These calculated values have been blurred a little, so none is exact.

For B substituting for Al or Ga at the Al0.25Ga0.75As/GaAs(001) interface (at a coverage of 1.56 × 10¹⁴ atoms cm⁻²), we find the approximate r²SCAN segregation energy from bulk Al0.25Ga0.75As to be about 0.00 eV.
The approximate HSE06 result for the segregation energy from bulk AlN of Te in place of N at the interface of AlN on GaN(0001) (2.85×10¹⁴ per cm²) is about -1.18 eV.
For F as an interstitial at the interface of Si0.5Ge0.5 on Si(001) (1.69×10¹⁴ per cm²) (remark: the alloy is an ordered stand-in), approximate HSE06 gives the impurity energy at the interface relative to the Si interior as -0.01 eV.
Q: What is the approximate HSE06 segregation energy from bulk GaN for B substituting for Ga or In at the In0.25Ga0.75N/GaN(0001) interface (at a coverage of 2.85 × 10¹⁴ atoms cm⁻²)? A: -0.7 eV.
Within the approximate HSE06 approximation, the impurity energy at the interface relative to the Si interior for Bi in place of Ge or Si at the interface of Si0.75Ge0.25 on Si(110) (1.19×10¹⁴ per cm²) (remark: the alloy is an ordered stand-in) takes the value about -0.03 eV.
